Surrogate-model predictions

surrogate r2SCAN+rVV10 run on tetragonal SnO(001) covered by L21 Co2FeAl(100) (remark: this method failed a lab check: work of separation) finished: work of separation = 1.97 J/m²